At the ML-r2SCAN with HSE06 band edges level, a fluorine self-interstitial in Cs2RbCuF6 (Fm-3m, no. 225) (remark: further charges may be stable) shows a transition level above valence band (0/-1) of 2.5 eV.

At the ML-r2SCAN meta-GGA level, Li4O (P2/m, no. 10) shows a formation energy of -1.1 eV per atom.

According to ML-r2SCAN with HSE06 band edges, AuCu/ZnTe(001) (remark: this method failed a lab check) has an electron barrier of 1.2 eV.

According to ML-HSE06 hybrid DFT, Li5Mn9NiO20 (P1, no. 1) has an estimated band gap of 2.2 eV.

According to ML-r2SCAN+U, YMn3O8 (P4332, no. 212) has a hole mass of 11 m_e.

According to ML-r2SCAN meta-GGA, Ti4RhIn3 (I4/mmm) has a plasma frequency of 2.2 eV.

At the ML-r2SCAN meta-GGA level, Hf3ZrTiCN2 (P4/nmm, no. 129) shows a plasma frequency of 4.1 eV.

At the ML-r2SCAN meta-GGA level, LuMgBe(PO4)F4 (I-4m2) shows a formation energy of -3.4 eV per atom.

At the ML-r2SCAN+rVV10 level, LiAgAl2Se4 (P2/m, no. 10) shows an estimated band gap of 0.8 eV.

According to ML-r2SCAN meta-GGA, Mn2Ga2Cu3AgSe8 (Pmm2, no. 25) (at a temperature of 300 K) has an isotopically pure lattice thermal conductivity of 2.3 W/(m K).

At the ML-r2SCAN meta-GGA level, Ba3SrNb2O9 (P-3m1, no. 164) shows a mean lattice thermal conductivity with one isotope of each element at 300 K by the Boltzmann equation in r2SCAN of 1.5 W/(m K).

At the ML-r2SCAN with HSE06 band edges level, a hydrogen interstitial in KAg3Te2 (C2/m, no. 12) (under the most favorable growth conditions for the defect) (remark: further charges may be stable) shows a formation energy with Fermi level in mid gap of 1.7 eV.